Approximate values from a learned model for possibly hypothetical materials

[ML-r²SCAN+U] BaMn(SeO4)2 [P-3]: electron DOS effective mass = 0.46 m_e
[ML-r²SCAN+U] MnTiF6 [R-3]: electron DOS effective mass = 28 m_e
[ML-r²SCAN+rVV10] Tl₃Na₂KBr₆ [C2, #5]: electron DOS effective mass = 0.94 m_e
[ML-r²SCAN+rVV10] Mg₃Rb₂Br₈ [C2/m, #12]: electron DOS effective mass = 0.35 m_e